ML estimates for possibly hypothetical materials (not simulated directly).

crystal & space group & method & smallest principal plasma frequency [eV] \\
\hline
MgHf3Ir4 & Pmmm & ML-r²SCAN & 2.76 \\